Crystal & Functional & Remark & Work of separation [J/m²] \\
\hline
Sn(100)/rock salt-structured ZrN(110) stack & ML-r²SCAN+rVV10 & this method failed a lab check & 2.12 \\
Rh(001)/K-ended cubic perovskite-structured KMgF3(001) stack & ML-r²SCAN+rVV10 & this method failed a lab check & 0.38 \\
Zn(0001) on TiC(110) (rock salt structure) & ML-r²SCAN+rVV10 & this method failed a lab check & 2.90 \\
Tl(0001)/In2O3(11−20) (corundum type) stack & ML-r²SCAN+rVV10 & this method failed a lab check & 0.88 \\
RuAl(110) on LiCl(110) (rock salt structure) & ML-r²SCAN+rVV10 & this method failed a lab check & 0.62 \\
CoAl(110)/litharge-structured PbO(001) stack & ML-r²SCAN+rVV10 & this method failed a lab check & 0.74 \\
CoAl(110)/pseudobrookite-structured Ta3N5(110) stack & ML-r²SCAN+rVV10 & this method failed a lab check & 1.88 \\
Ce(111)/rock salt-structured MgO(001) stack & ML-r²SCAN+rVV10 & this method failed a lab check & 0.81 \\
CoAl(110)/δ-MoN-structured MoN(10−10) stack & ML-r²SCAN+rVV10 & this method failed a lab check & 2.87 \\
AgMg(110) on Na2O(110) (antifluorite structure) & ML-r²SCAN+rVV10 & this method failed a lab check & 1.12 \\
Cr(110) on SrO-ended SrTiO3(001) (cubic perovskite structure) & ML-r²SCAN+rVV10 & this method failed a lab check & 1.04 \\
Ni(111)/niobium monoxide-structured NbO(110) stack & ML-r²SCAN+rVV10 & this method failed a lab check & 3.35 \\
Pb(111)/C(111) (diamond type) stack & ML-r²SCAN+rVV10 & this method failed a lab check & 0.48 \\
TiN(001)/thortveitite-structured Y2Si2O7(111) stack & ML-r²SCAN+rVV10 & this method failed a lab check & 1.04 \\
CuZn(110)/CrB-structured NbB(111) stack & ML-r²SCAN+rVV10 & this method failed a lab check & 3.35 \\
TiN(001)/rock salt-structured CaO(001) stack & ML-r²SCAN+rVV10 & this method failed a lab check & 0.63 \\